Learned estimates of DFT results for real and hypothetical materials (not first-principles results):

With ML-r2SCAN+rVV10 with HSE06 band edges, we obtain for I-42m Zr<sub>3</sub>GeO<sub>8</sub>(001)/P6<sub>3</sub>/mmc MoSe<sub>2</sub>(0001) a valence band offset of Zr<sub>3</sub>GeO<sub>8</sub> with respect to MoSe<sub>2</sub> of -3.3 eV. With ML-r2SCAN+rVV10 with HSE06 band edges, we obtain for P-3m1 Mg<sub>3</sub>Nb<sub>6</sub>O<sub>11</sub>(11-20)/Fm-3m MgO(100) a valence band offset of Mg<sub>3</sub>Nb<sub>6</sub>O<sub>11</sub> with respect to MgO of 3.3 eV. Calculations on F-43m AlP(110)/Fm-3m CsF(100) with ML-r2SCAN+rVV10 with HSE06 band edges yield a valence band offset of AlP with respect to CsF of 2.3 eV. With ML-r2SCAN+rVV10 with HSE06 band edges, we obtain for Pna2<sub>1</sub> MgSiN<sub>2</sub>(010)/Pnma BaI<sub>2</sub>(101) a valence band offset of MgSiN<sub>2</sub> with respect to BaI<sub>2</sub> of -0.1 eV. Calculations on Pm-3m KMgF<sub>3</sub>(100)/F-43m SiC(100) with ML-r2SCAN+rVV10 with HSE06 band edges yield a valence band offset of KMgF<sub>3</sub> with respect to SiC of -5.1 eV. Calculations on Pnma GeSe(100)/F-43m GaAs(100) with ML-r2SCAN+rVV10 with HSE06 band edges yield a valence band offset of GeSe with respect to GaAs of -0.4 eV. Calculations on P4<sub>2</sub>/mnm CoF<sub>2</sub>(100)/I-42d CuInS<sub>2</sub>(110), fit 2 with ML-r2SCAN+rVV10 with HSE06 band edges yield a valence band offset of CoF<sub>2</sub> with respect to CuInS<sub>2</sub> of -1.9 eV. With ML-r2SCAN+rVV10 with HSE06 band edges, we obtain for P-3m1 Ba<sub>5</sub>Ta<sub>4</sub>O<sub>15</sub>(0001)/F-43m AlAs(110) a valence band offset of Ba<sub>5</sub>Ta<sub>4</sub>O<sub>15</sub> with respect to AlAs of -0.8 eV.